Surrogate-model predictions (not simulated directly):

With ML-DFT-r2SCAN, we obtain for HfW2 on InGaP2(001) a specific interfacial energy of 0.0 J/m².

With ML-DFT-r2SCAN, we obtain for the Lu/diamond(100) metal-semiconductor junction a specific interfacial energy of 1.8 J/m².

Calculations on Ni5Ga3 on InP(001) with ML-DFT-r2SCAN yield a specific interfacial energy of 0.8 J/m².

Calculations on MoB on InAs(110) with ML-DFT-r2SCAN yield a specific interfacial energy of 1.8 J/m².

Calculations on Mg on In2AsP(110) with ML-DFT-r2SCAN yield a specific interfacial energy of -0.5 J/m².

With ML-DFT-r2SCAN, we obtain for the TaNi2/InAs(110) metal-semiconductor junction a specific interfacial energy of 1.0 J/m².

With ML-DFT-r2SCAN, we obtain for the Er5Ga3/3C-SiC(110) metal-semiconductor junction a specific interfacial energy of 1.5 J/m².

With ML-DFT-r2SCAN, we obtain for the Cd/GaSb(110) metal-semiconductor junction a specific interfacial energy of 0.5 J/m².

With ML-DFT-r2SCAN, we obtain for the Pt/InP(110) metal-semiconductor junction a specific interfacial energy of -1.2 J/m².

Calculations on ScCu2Ga on CdSe(10-10) with ML-DFT-r2SCAN yield a specific interfacial energy of -0.7 J/m².

With ML-DFT-r2SCAN, we obtain for the V/β-Ga2O3(001) metal-semiconductor junction a specific interfacial energy of -1.9 J/m².

Calculations on the TaPt2/InAlAs2(110) metal-semiconductor junction with ML-DFT-r2SCAN yield a specific interfacial energy of 0.9 J/m².

With ML-DFT-r2SCAN, we obtain for the AuSn/diamond(100) metal-semiconductor junction a specific interfacial energy of 4.4 J/m².

With ML-DFT-r2SCAN, we obtain for the YAs/GaN(000-1) metal-semiconductor junction a specific interfacial energy of 1.5 J/m².

With ML-DFT-r2SCAN, we obtain for the Er5Si3/Si(100) metal-semiconductor junction, with P segregated at the interface a specific interfacial energy of 0.2 J/m².

With ML-DFT-r2SCAN, we obtain for the TaN/InGaP2(001) metal-semiconductor junction a specific interfacial energy of -0.4 J/m².

With ML-DFT-r2SCAN, we obtain for the Nb3Ge/CdSe(0001) metal-semiconductor junction a specific interfacial energy of 0.3 J/m².

With ML-DFT-r2SCAN, we obtain for the NiBi2/SiGe(110) metal-semiconductor junction a specific interfacial energy of 0.4 J/m².

Calculations on the CrB/Si(100) metal-semiconductor junction with ML-DFT-r2SCAN yield a specific interfacial energy of 1.9 J/m².

With ML-DFT-r2SCAN, we obtain for the ZrB12/ZnO(0001) metal-semiconductor junction a specific interfacial energy of -1.3 J/m².

Calculations on the V2AlC/3C-SiC(110) metal-semiconductor junction with ML-DFT-r2SCAN yield a specific interfacial energy of 1.6 J/m².

With ML-DFT-r2SCAN, we obtain for the YCu2/SiGe(110) metal-semiconductor junction a specific interfacial energy of -0.5 J/m².

With ML-DFT-r2SCAN, we obtain for the Y3Au2/ZnSe(110) metal-semiconductor junction a specific interfacial energy of -1.7 J/m².

Calculations on the RhSb/GaAs(100) metal-semiconductor junction with ML-DFT-r2SCAN yield a specific interfacial energy of 0.9 J/m².